We used a machine-learned model to estimate what the named method would give for every value below; these are not calculations or measurements. Some random noise has been added.

For an interstitial silver atom neighboring an interstitial carbon atom in 2H-WSe₂, the binding energy (positive if they attract) (between neutral defects) at the ML-predicted HSE level of theory is about 1.35 eV.
The binding energy Eb (neutral pair from neutral constituents, positive if bound) for the Se_F–Al_i center in CaF2 (Fm-3m, No. 225), according to ML-predicted HSE, is 6.6 eV.
In the ML-predicted HSE description of Br on the N site next to Sb on the N site (Br<sub>N</sub>–Sb<sub>N</sub>) in wurtzite GaN (P6<sub>3</sub>mc), the binding energy (positive if they attract) (between neutral defects) is about 0.3 eV.
If you need the E_bind for neutral pair from neutral constituents (energy cost of separating the pair) for the vacancy–Mo complex (V_C–Mo_i) in zinc-blende SiC, ML-predicted HSE gives about 4.45 eV.
Our ML-predicted HSE estimate of the pair binding energy for neutral defects (energy cost of separating the pair) for Se on P's site next to interstitial Cl in zinc-blende InP (F-43m) is 1.47 eV.
The ML-predicted HSE value of the binding energy of the complex (positive if bound) for neutral pair from neutral constituents for the iron-vacancy pair (Fe_Si–V_O) in tetragonal HfSiO4 (hafnium silicate) (I41/amd) is 4.50 eV.
